Surrogate-model predictions

Mn at an interstitial site and an empty Si lattice site on neighbouring sites in silicon was studied in surrogate HSE06, where its complex binding energy, v_Si(-1) + Mn_i(+1) → v_Si–Mn_i(0) equals 2.86 eV.

Within estimated HSE06, interstitial H paired with a Na interstitial in HfZrO4 (Pc) (an ordered alloy) is found to have a binding energy (positive if they attract) (Fermi level at the conduction band's bottom) of 0.07 eV.

Li at an interstitial site as a nearest neighbour of a single Y atom replacing Hf in monoclinic HfO2 (P21/c) was studied in ML-estimated HSE06, where its association energy for Y_Hf(-1) + Li_i(+1) → Y_Hf–Li_i(0) equals 0.32 eV.

Within surrogate HSE06, a nearest-neighbor pair of substitutional Se on the N sublattice and a Br atom occupying a N site in wurtzite AlN is found to have a binding energy for E_F pinned at mid-gap of -0.83 eV.

Within surrogate HSE06, the I_O-Co_i complex in anatase TiO2 is found to have a complex binding energy with E_F at mid-gap of -0.33 eV.

Within estimated HSE06, the C-on-O substitution directly beside Na at an interstitial site in zircon-type HfSiO4 is found to have an energy released by the reaction C_O(+6) + Na_i(+1) → C_O–Na_i(+7) of -1.58 eV.

Within ML-HSE06, Mo substituting for Ga paired with B on the Ga sublattice at nearest-neighbour distance in zinc-blende GaP is found to have a binding energy of the pair in charge state 0 of 0.1 eV.

Within surrogate HSE06, the first-neighbour pair formed by substitutional Ga on the Al site and B on the Al sublattice in theta-Al2O3 is found to have a binding energy when E_F lies at the conduction band's bottom of 0.03 eV.

Within surrogate HSE06, the C_O-N_i pair in rutile SnO2 (P42/mnm) is found to have a complex binding energy for total charge +5 of 2.17 eV.

The 1NN complex of a single Fe interstitial with an interstitial H atom in orthorhombic Si2N2O was studied in ML-HSE06, where its neutral complex dissociation energy equals 2.21 eV.

Within estimated HSE06, a nearest-neighbor pair of a K interstitial and a Hf_Si substitution in β-Si3N4 is found to have a charge-neutral pair binding energy of 1.76 eV.

Within surrogate HSE06, Br on Si's site next to interstitial H in zinc-blende SiGe (F-43m) (an ordered alloy) is found to have a binding energy of the 0 complex of 0.98 eV.

Zr replacing an In atom paired with a Zr atom occupying an In site in zinc-blende InP was studied in surrogate HSE06, where its binding energy evaluated at the valence band's top equals -0.29 eV.

Within ML-HSE06, a complex of a N_O substitution and Na at an Y site in cubic Y2O3 (Ia-3) is found to have a binding energy associated with N_O(+4) + Na_Y(0) → N_O–Na_Y(+4) of 2.45 eV.

O on As's site next to Ta on B's site in c-BAs was studied in estimated HSE06, where its binding energy of the pair in charge state +1 equals 2.07 eV.

Within surrogate HSE06, the nearest-neighbour pair of substitutional Sn on the Ge site and an extra F atom between lattice sites in diamond-cubic Ge (Fd-3m) is found to have a complex binding energy, Sn_Ge(0) + F_i(+1) → Sn_Ge–F_i(+1) of -0.02 eV.